These calculated values have been blurred a little, so none is exact

approximate r2SCAN predicts that Fe substituting Al and migrating via a Al vacancy carrying total charge -3 in Al2O3 [R-3c] (corundum, unpaired electrons: 5) (remark: 1 of the search's elastic bands or relaxations gave no result, which could hide a lower path) has a migration enthalpy (in all three dimensions) of 2.65 eV.